Rough figures, taken from calculations and perturbed at random

approximate HSE06 run on monoclinic HfO2 (space group P21/c), S on O's site next to interstitial F (remark: S_O–F_i(+3) can rearrange into a lower defect; S_O–F_i can rearrange into a lower defect; the host may rearrange around S_O–F_i(+3); F_i can rearrange into a lower defect) finished: energy lowering upon pairing, S_O(+4) + F_i(-1) → S_O–F_i(+3) = 2.15 eV
approximate HSE06 run on 4H-SiC, N at an interstitial site paired with one C atom in place of a host Si atom at nearest-neighbour distance (remark: C_Si–N_i(0) can rearrange into a lower defect; C_Si–N_i(-1) can rearrange into a lower defect; C_Si–N_i can rearrange into a lower defect) finished: (0/-1) level measured from the valence band maximum = 2.03 eV